Properties predicted by machine learning for possibly hypothetical materials (not first-principles results)

| compound | space group | system | theory | result |
|---|---|---|---|---|
| monoclinic Fe5SiNi12GeRu5 | C2, No. 5 | - | ML-r²SCAN | predicted band gap 0.00 eV |
| orthorhombic Ca2SiGeRhAu | Pmm2, No. 25 | neutral Vac_{Ca} defect, Ca-rich | ML-r²SCAN | defect formation energy 3.42 eV |